Crystal, Symmetry, Case, Theory, Remark, Result
CrNiS, "Cmcm, No. 63", -, ML-r2SCAN+rVV10, -, estimated bandgap energy 0.00 eV
LuYSrSnO6, "P-1, No. 2", -, ML-r²SCAN, -, r2SCAN high-frequency relative permittivity 3.93
Ca2RhGe2, "C2/m, No. 12", -, ML-r²SCAN, -, bulk modulus B0 69 GPa
MgZr4SnO10, "P-1, No. 2", -, ML-r²SCAN, -, static εr 25.9
AgNbO4, "P21/c, No. 14", -, ML-r2SCAN+U, -, elastic shear modulus 57 GPa
amorphous S45As25Te30, -, -, ML-HSE, a learned potential made the glass, estimated bandgap energy with band tails omitted 1.82 eV
(001)-oriented Mg9GeB2 surface, "Pmmn, No. 59", -, ML-r²SCAN, -, γ_surf 0.74 J m⁻²
BaSnF6(11-20) [R-3] covered by CuInTe2(110) [I-42d], -, -, ML-r2SCAN+rVV10, this method failed a lab check, interface separation energy 0.25 J m⁻²
SrCu2GaS4, "I-42m, No. 121", -, ML-r²SCAN, -, E_form -0.99 eV atom⁻¹
Ag2TeI4, C2/m, -, ML-HSE06+D3, -, E_form -0.17 eV atom⁻¹
InAu2Ti8, "Immm, No. 71", -, ML-r²SCAN, -, E_form -0.25 eV atom⁻¹
Ba2ZnO3, "C2/c, No. 15", H at an interstitial site (H_i), "an ML model of the study of a defect (r2SCAN, against HSE06's band edges)", further charges may be stable, defect formation energy at mid-gap under the most favorable growth conditions 0.88 eV
H15C8BrN2, "P21, No. 4", -, ML-r²SCAN, -, hole mass 8.6 m_0
RaGdCuS3, "Cmcm, No. 63", -, ML-r²SCAN, -, electron effective mass 0.64 m_0
ScGaS2, "R-3m, No. 166", -, ML-r²SCAN, -, E_form -1.44 eV atom⁻¹
(001)-oriented Ba8Fe2Sn3Ru2O22 surface, "C2/m, No. 12", -, ML-r²SCAN, -, γ_surf 1.00 J m⁻²
"InxGa1−xP (x = 0.5)/Zn0.5625Mg0.4375S0.25Se0.75 interface, pseudomorphic on GaAs(001)", -, -, ML-HSE06+SOC, this method failed a lab check, conduction band offset ΔEc (positive if lower in In0.5Ga0.5P) 0.11 eV
C10H20MnO12, "P-1, No. 2", -, ML-r2SCAN+U and HSE06, -, ε∞ 2.52
Ga43Ge31Te26 glass, -, -, ML-r²SCAN, a learned potential made the glass, ε(0) 19.9
La2TiP2, "P4/mbm, No. 127", -, ML-r²SCAN, -, E_form -1.31 eV atom⁻¹
Hf3Al3C5(0001) [P63/mmc] covered by KNbO3(010) [Amm2], -, -, ML-r2SCAN+rVV10, this method failed a lab check, interface separation energy 2.11 J m⁻²
AgCl(100) [Fm-3m] with a TlAlF4(001) [P4/mmm] overlayer, -, -, ML-r2SCAN+rVV10 with HSE06 band edges, -, valence band offset ΔEv (positive if lower in AgCl) -1.23 eV
Ba2NbO6, "P63mc, No. 186", -, ML-r²SCAN, -, elastic shear modulus 29.0 GPa
CuPd(110)/CaTiO3(001) (orthorhombic perovskite structure), -, -, ML-r2SCAN+rVV10, this method failed a lab check, work of interfacial separation per unit area 1.11 J m⁻²
Sn0.59Si0.41O2 glass, -, -, ML-r2SCAN+rVV10, a learned potential made the glass, mass density (ρ) 4.65 g cm⁻³
Ga5P3Se3, "Pmm2, No. 25", Se antisite on the Ga site (SeGa), ML-r2SCAN with HSE06 band edges, further charges may be stable, (0/−1) CTL above the VBM 0.38 eV
Al(111) [Fm-3m] on top of InGaSb2(112) [P-4m2] [zincblende (110)], -, -, ML-r2SCAN+rVV10 with HSE06 band edges, this method failed a lab check, n-SBH 0.00 eV
U2O(PO4), "P-1, No. 2", -, ML-r²SCAN, -, r2SCAN high-frequency relative permittivity 5.28
Ti5Si3 in contact with F-terminated diamond(110), -, -, ML-r²SCAN, -, interface energy E_int -3.38 J m⁻²
Y16Bi15Te17, "P-42m, No. 111", -, ML-HSE, -, estimated bandgap energy 0.00 eV
LiI(110) [Fm-3m] with a BiScO3(010) [Cc] overlayer, -, -, ML-r2SCAN+rVV10 with HSE06 band edges, -, valence band offset ΔEv (positive if lower in LiI) -1.21 eV
"ZnxCd1−xSe (x = 0.1875)/InP interface, pseudomorphic on InP(001)", -, -, ML-HSE06+SOC, this method failed a lab check, conduction band offset ΔEc (positive if lower in Zn0.1875Cd0.8125Se) 0.23 eV